Rough figures, taken from calculations and perturbed at random.

For the valence band offset ΔE_v (positive if lower in Y3GaO6) for C2/m SrBi2O4(100) on Cmc21 Y3GaO6(110), the approximate r2SCAN+rVV10 with HSE06 band edges value is 0.18 eV.
Result for the orthorhombic Si2CN4(100)/cubic C(110) interface, approximate r2SCAN+rVV10 with HSE06 band edges level, valence band offset ΔE_v (positive if lower in C): -1.08 eV.
Density functional theory with approximate r2SCAN+rVV10 with HSE06 band edges puts the valence band offset ΔE_v (positive if lower in Sr2Si) for the rhombohedral FeBO3(0001)/orthorhombic Sr2Si(010) interface at about -2.4 eV.
Going by approximate r2SCAN+rVV10 with HSE06 band edges, the valence band offset ΔE_v (positive if lower in SrTiO3) for the tetragonal SrO2(001)/cubic SrTiO3(100) interface should be about 0.3 eV.
If you need the valence band offset ΔE_v (positive if lower in HfO2) for the orthorhombic SiS2(100)/cubic HfO2(111) interface, approximate r2SCAN+rVV10 with HSE06 band edges gives about 1.64 eV.
Density functional theory with approximate r2SCAN+rVV10 with HSE06 band edges puts the valence band offset ΔE_v (positive if lower in CdS) for the tetragonal BaS3(100)/hexagonal CdS(10-10) interface at 0.31 eV.
Turning to the chalcopyrite-type CuPN2(100)/trigonal BaMg2As2(0001) interface, the approximate r2SCAN+rVV10 with HSE06 band edges valence band offset ΔE_v (positive if lower in BaMg2As2) amounts to -0.46 eV.
At the approximate r2SCAN+rVV10 with HSE06 band edges level, the valence band offset ΔE_v (positive if lower in GeTe) for the orthorhombic PdSe2(001)/rhombohedral GeTe(11-20) interface is 0.19 eV.
Within approximate r2SCAN+rVV10 with HSE06 band edges, the valence band offset ΔE_v (positive if lower in AlP) for the orthorhombic Ag3AsS4(010)/cubic AlP(111)A interface comes to about -1.00 eV.
[approximate r2SCAN+rVV10 with HSE06 band edges] The valence band offset ΔE_v (positive if lower in MoS2) for the rhombohedral MgPSe3(0001)/rhombohedral MoS2(0001) interface is about -0.9 eV.
Approximate r2SCAN+rVV10 with HSE06 band edges valence band offset ΔE_v (positive if lower in MoS2) for the α-Al4SiC4(10-10)/rhombohedral MoS2(0001) interface: about -0.74 eV.
For Fm-3m K2O(110) on Pnma YF3(010), the approximate r2SCAN+rVV10 with HSE06 band edges valence band offset ΔE_v (positive if lower in YF3) is 4.19 eV.
